Machine-learning estimates, not calculations

With ML-predicted r2SCAN+rVV10, we obtain for a film of tetragonal TaO₂(110) on cubic V₃Sb(100) a W_sep of 2.51 J m⁻².

With ML-predicted r2SCAN+rVV10, we obtain for a film of cubic PrB₆(111) on P-Ti₃AlC(111) a W_sep of 3.87 J m⁻².

With ML-predicted r2SCAN+rVV10, we obtain for a film of trigonal Ti₃O(0001) on hexagonal WSe₂(0001) (remark: this method failed a lab check: work of separation) a W_sep of 1.53 J m⁻².

Calculations on Fm-3m Co2FeGa(100) on P4/mmm FePt(100) with ML-predicted r2SCAN+rVV10 yield a W_sep of 5.87 J m⁻².

Calculations on a film of tetragonal NbRu(110) on matlockite-type BaHCl(001) with ML-predicted r2SCAN+rVV10 (remark: this method failed a lab check: work of separation) yield a W_sep of 0.95 J m⁻².

Calculations on a film of CsCl-type TbMg(110) on cubic GaSb(110) with ML-predicted r2SCAN+rVV10 (remark: this method failed a lab check: work of separation) yield a W_sep of 1.73 J m⁻².

Calculations on a film of body-centered cubic W(111) on trigonal CaZn₂As₂(101̄1) with ML-predicted r2SCAN+rVV10 (remark: this method failed a lab check: work of separation) yield a W_sep of 2.19 J m⁻².

Calculations on a film of rhombohedral Bi₄Se₃(0001) on orthorhombic Al₂TiO₅(011) with ML-predicted r2SCAN+rVV10 (remark: this method failed a lab check: work of separation) yield a W_sep of 0.25 J m⁻².

Calculations on I4/m Ti4O5(100) on F-43m GaAs(111)A with ML-predicted r2SCAN+rVV10 (remark: this method failed a lab check: work of separation) yield a W_sep of 1.95 J m⁻².

With ML-predicted r2SCAN+rVV10, we obtain for a film of NaCl-type NaI(100) on cubic Sc₂O₃(100) a W_sep of 0.6 J m⁻².

With ML-predicted r2SCAN+rVV10, we obtain for Nb(110)/PbF₂(110) (remark: this method failed a lab check: a work of adhesion's change between two substrates) a W_sep of 1.34 J m⁻².

Calculations on a film of body-centered cubic V(100) on tetragonal Pt₂Si(101) with ML-predicted r2SCAN+rVV10 yield a W_sep of 3.88 J m⁻².

Calculations on a film of cubic HfRu(111) on tetragonal TlSe(100) with ML-predicted r2SCAN+rVV10 (remark: this method failed a lab check: work of separation) yield a W_sep of 2.57 J m⁻².

Calculations on a film of face-centered cubic Th(100) on hexagonal NiSb(0001) with ML-predicted r2SCAN+rVV10 yield a W_sep of 3.81 J m⁻².

Calculations on a film of cubic Ir(111) on cubic Tl₂PtCl₆(111) with ML-predicted r2SCAN+rVV10 (remark: this method failed a lab check: work of separation) yield a W_sep of 1.02 J m⁻².

With ML-predicted r2SCAN+rVV10, we obtain for P4/nmm ZrS(001) on Pnma NiGe(001) a W_sep of 1 J m⁻².

With ML-predicted r2SCAN+rVV10, we obtain for a film of cubic Si(110) on double perovskite Ca₃WO₆(010) a W_sep of 2.01 J m⁻².

With ML-predicted r2SCAN+rVV10, we obtain for a film of rhombohedral Y₂C(0001) on tetragonal InGaSb₂(001) [zincblende (100)] (remark: this method failed a lab check: work of separation) a W_sep of 2.14 J m⁻².

Calculations on Fm-3m ScS(100) on R-3c LaAlO3(01-12) with ML-predicted r2SCAN+rVV10 (remark: this method failed a lab check: work of separation) yield a W_sep of 1.56 J m⁻².

Calculations on a film of hexagonal TaB₂(101̄1) on cubic YZn(111) with ML-predicted r2SCAN+rVV10 yield a W_sep of 2.84 J m⁻².

Calculations on Al(111)/La₂SiO₅(100) with ML-predicted r2SCAN+rVV10 (remark: this method failed a lab check: a work of adhesion's change between two substrates) yield a W_sep of 1.03 J m⁻².

Calculations on a film of tetragonal MoSi₂(001) on ε-Ni₃N(0001) with ML-predicted r2SCAN+rVV10 yield a W_sep of 4.87 J m⁻².

Calculations on a film of trigonal ZrS₂(0001) on orthorhombic PtO₂(010) with ML-predicted r2SCAN+rVV10 yield a W_sep of 0.31 J m⁻².

Calculations on Pm-3m Ti3AlN(110) on Cmcm ScGe(010) with ML-predicted r2SCAN+rVV10 yield a W_sep of 3.11 J m⁻².